Estimates from a network trained on simulations for real and hypothetical materials (not simulated directly).

Compound & Symmetry & Theory & Remark & Highest-frequency Γ mode without LO–TO splitting [cm^-1] \\
\hline
Rb4Tl3GaO8 & Pnnm & ML-r2SCAN & without LO-TO splitting & 597 \\
Ag$_2$ZnGeTe$_3$Se & Cm, no. 8 & ML-r²SCAN+rVV10 & without LO-TO splitting & 247 \\
Fe$_{15}$Rh & P2$_1$3, no. 198 & ML-r2SCAN & without LO-TO splitting & 320 \\
Y3InO6 & Cmc21 & ML-r2SCAN & without LO-TO splitting & 625 \\
Sm$_5$H$_5$N$_2$NaO$_4$ & P$\bar{1}$, no. 2 & ML-r²SCAN+rVV10 & without LO-TO splitting & 2605 \\
Tl$_6$InFeF$_{12}$ & I4/mmm, no. 139 & ML-r²SCAN+U & without LO-TO splitting & 530 \\
SrY$_2$Ta$_2$O$_9$ & Cmc2$_1$, no. 36 & ML-r²SCAN+rVV10 & without LO-TO splitting & 885 \\
Mg$_3$MnSe$_4$ & P2/c, no. 13 & ML-r²SCAN+rVV10 & without LO-TO splitting & 285 \\
CdGe7H2O6·3H2O & P1 & ML-r2SCAN & without LO-TO splitting & 3134 \\
Ba3ZnTiWO9 & P3m1 & ML-HSE06 & without LO-TO splitting & 837 \\
BeNb$_4$O$_6$ & P4/mmm, no. 123 & ML-r2SCAN & without LO-TO splitting & 750 \\
Nd$_4$Si$_3$Ge$_3$O$_{18}$ & I$\bar{4}$m2, no. 119 & ML-r2SCAN & without LO-TO splitting & 1013 \\
Ge5W3O20 & P1 & ML-r²SCAN+U & without LO-TO splitting & 1080 \\
Zr7FeMoO6 & R3, No. 146 & ML-r2SCAN & without LO-TO splitting & 508 \\
Mg$_2$Ti$_3$O$_8$ & C2/m, no. 12 & ML-r2SCAN & without LO-TO splitting & 715 \\
ScAl7P8 & P-4m2 & ML-r²SCANh & without LO-TO splitting & 470 \\